Properties predicted by machine learning for real and hypothetical materials (not calculations).

When Ca2SiS4 in Pnma, orthorhombic is calculated with ML-r2SCAN+rVV10, the hole mass is 1.77 mₑ.

When LuH14WSe7S6O4 in P1, triclinic is calculated with ML-r2SCAN+rVV10, the hole mass is 9.7 mₑ.

We ran ML-r²SCAN on AlNbLuF11 in C2/m, monoclinic and found that its hole mass is 15.6 mₑ.

We ran ML-r²SCAN on BaAl2Ge3O10 in P21/m and found that its hole mass is 7.2 mₑ.

We ran ML-r²SCAN on MgCuAs2O7 in P21/c, monoclinic and found that its hole mass is 15.5 mₑ.

When LiIn2PSe2 in I-4m2 is calculated with ML-r2SCAN+rVV10, the hole mass is 0.80 mₑ.

When KRb2As2Cl9 in P321, trigonal is calculated with ML-r2SCAN+rVV10, the hole mass is 1.00 mₑ.

When KCs3Se4 in P-4m2, tetragonal is calculated with ML-r2SCAN+rVV10, the hole mass is 3.6 mₑ.

When AlYBaO4 in I4mm, tetragonal is calculated with ML-r²SCAN, the hole mass is 1.63 mₑ.

We ran ML-r2SCAN+rVV10 on NpScRb2Se4 in P31c, trigonal and found that its hole mass is 1.18 mₑ.

We ran ML-r²SCAN on GaMnSm3S7 in P63, hexagonal and found that its hole mass is 2.57 mₑ.

When CsAs5 in Pnma is calculated with ML-r²SCAN, the hole mass is 1.06 mₑ.

When CoK2F4 in C2/m, monoclinic is calculated with ML-r2SCAN+U, the hole mass is 25.5 mₑ.

When C18H18N4O10S2 in P-1, triclinic is calculated with ML-r2SCAN+rVV10, the hole mass is 9.1 mₑ.

When AlNdSi2O7 in P21/c, monoclinic is calculated with ML-r²SCAN, the hole mass is 5.3 mₑ.

When ULiBr5 in C2/c, monoclinic is calculated with ML-r2SCAN+U+rVV10, the hole mass is 12.8 mₑ.

We ran ML-r²SCAN on Ho2Ru2O7 in Fd-3m and found that its hole mass is 2.16 mₑ.

When Mg3Ca6S10 in P1, triclinic is calculated with ML-r²SCAN, the hole mass is 1.77 mₑ.

We ran ML-r2SCAN+rVV10 on BaSe2 in P21/c, monoclinic and found that its hole mass is 1.00 mₑ.

When FeAlAs2O8 in C2/m, monoclinic is calculated with ML-r2SCAN+U, the hole mass is 2.71 mₑ.

We ran ML-r²SCAN on TiAgCsF6 in C2, monoclinic and found that its hole mass is 32.2 mₑ.

We ran ML-r2SCAN+rVV10 on Ca2BrCl3 in C2/m, monoclinic and found that its hole mass is 2.27 mₑ.

We ran ML-r2SCAN+rVV10 on BeZn2Cl6 in C2/c, monoclinic and found that its hole mass is 3.7 mₑ.

When RuO5P in C2/c, monoclinic is calculated with ML-r²SCAN, the hole mass is 1.31 mₑ.